# Neural-network predictions for materials that may not exist

triclinic magnesium tungstate (space group P-1) by ML-r2SCAN+rVV10 and r2SCAN → polaron binding energy E_pol (electron) 344 meV
tetragonal Cs2PdI2Br4 (space group I4/mmm) by ML-r2SCAN+rVV10 and r2SCAN → polaron binding energy E_pol (electron) 15 meV
orthorhombic BaRa3Y2In6O16 (space group Pnma) by ML-r2SCAN+rVV10 and r2SCAN → polaron binding energy E_pol (electron) 86 meV
monoclinic FeSc2Te4 (space group Pm) by ML-r2SCAN+rVV10 and r2SCAN → polaron binding energy E_pol (electron) 18 meV
orthorhombic LiGaB2O5 (space group Ima2) by ML-DFT (r2SCAN) → polaron binding energy E_pol (electron) 183 meV
tetragonal Ag2SnF4 (space group I4/mmm) by ML-DFT (r2SCAN) → polaron binding energy E_pol (electron) 136 meV
Na6Sr2Pb6WO14 (space group P1) by ML-r2SCAN+rVV10 and r2SCAN → polaron binding energy E_pol (electron) 117 meV
orthorhombic Hg2BeS3 (space group Cmc21) by ML-r2SCAN+rVV10 and r2SCAN → polaron binding energy E_pol (electron) 19 meV
trigonal BaSc2P4S8 (space group P3) by ML-DFT (r2SCAN) → polaron binding energy E_pol (electron) 69 meV
Ac2O3 (space group P-3m1) by ML-DFT (r2SCAN) → polaron binding energy E_pol (electron) 115 meV
trigonal Bi4P2S3 (space group P-3m1) by ML-r2SCAN+rVV10 and r2SCAN → polaron binding energy E_pol (electron) 14 meV
tetragonal Zn2Bi6O11 (space group P4/mcc) by ML-DFT (r2SCAN) → polaron binding energy E_pol (electron) 109 meV
tetragonal Zr3SiO8 (space group I-42m) by ML-DFT (r2SCAN) → polaron binding energy E_pol (electron) 251 meV
Al2WO6 (space group P-31m) by ML-DFT (r2SCAN) → polaron binding energy E_pol (electron) 327 meV
tetragonal K2PdS3Br11Cl7 (space group I4/mmm) by ML-r2SCAN+rVV10 and r2SCAN → polaron binding energy E_pol (electron) 35 meV
triclinic In3Ag2GeCS5 (space group P-1) by ML-DFT (r2SCAN) → polaron binding energy E_pol (electron) 24 meV